Machine-learning estimates, not calculations

1. monoclinic hafnia, pair made of the Cu interstitial and Ta substituting for Hf: ML-HSE06 binding energy (positive if they attract) (Ta_Hf(-1) + Cu_i(-1) → Ta_Hf–Cu_i(-2)) 0.28 eV
2. sapphire (aluminum oxide), pair made of Ni substituting for Al and B substituting for Al: ML-estimated HSE06 binding energy (positive if they attract) (B_Al(-2) + Ni_Al(-3) → B_Al–Ni_Al(-5)) -0.19 eV
3. silicon, pair made of the H interstitial and the F interstitial: ML-estimated HSE06 binding energy (positive if they attract) (Fermi level at mid-gap) 1.12 eV
4. β-Ga2O3 (C2/m), interstitial F next to interstitial O: surrogate HSE06 binding energy (positive if they attract) (F_i(-1) + O_i(+1) → F_i–O_i(0)) 1.04 eV
5. aluminum nitride, pair made of P substituting for Al and Be substituting for Al: ML-HSE06 binding energy (positive if they attract) (Be_Al(-1) + P_Al(0) → Be_Al–P_Al(-1)) 0.28 eV
6. 4H-silicon carbide (P63mc), pair made of Sc substituting for Si and K substituting for C: surrogate HSE06 binding energy (positive if they attract) (Fermi level at the valence band's top) 1.92 eV